Learned estimates of DFT results for possibly hypothetical materials.

TiFePd2 in P4/mmm by ML-r2SCAN meta-GGA → resistivity at 300 K 13.4 μΩ cm
BaAg2In2 in I4/mmm by ML-r2SCAN meta-GGA → resistivity at 300 K 29.0 μΩ cm
PtBi2 in Pa-3 by ML-PBEsol + SOC → resistivity at 300 K 33.4 μΩ cm
Li3CoAg12Se2 in P6mm by ML-r2SCAN meta-GGA → resistivity at 300 K 25.8 μΩ cm
DyPdCuP2 in I-4m2 by ML-r2SCAN meta-GGA → resistivity at 300 K 29.7 μΩ cm
Rh2CdAl10Mg in P4/mmm, #123 by ML-r2SCAN meta-GGA → resistivity at 300 K 18.2 μΩ cm
Nd4As3Se in Cmmm by ML-r2SCAN meta-GGA → resistivity at 300 K 20.9 μΩ cm
Zn2AuY in Cmcm, #63 by ML-r2SCAN meta-GGA → resistivity at 300 K 27.4 μΩ cm